About these data: all values are estimated by a machine-learned model of the named method and are neither calculated nor measured. Some random noise has been added.

Method: ML-predicted r2SCAN+rVV10; property: relaxed separation work (lower of the values for leaving the impurity on the film or on the substrate); structure: the Nb(110)-on-Si-ended X1 oxyorthosilicate-type La2SiO5(010) interface carrying 4.0 Cr atoms per square nanometre (remark: this method failed a lab check: a work of adhesion's change between two substrates); value: 1.3 J/m².
As for S substituting for Si at the junction of Mo (bcc) and SiGe(110) (remark: an idealized interface), the interfacial dopant segregation energy with ML-predicted r2SCAN comes out at about -2.7 eV.
The ML-predicted HSE06 value of the binding energy (drop in energy from two distant neutral defects to one neutral pair) for a defect pair in SiGe with a single S interstitial next to the H-on-Si substitution is 3.1 eV.
With the ML-predicted HSE06 functional, the trap binding energy (last interstitial only, all species neutral, positive if trapped) for the W interstitial trapped by a monovacancy with one Ge substituted in its first shell in Si (Fd-3m) works out to 2.9 eV.
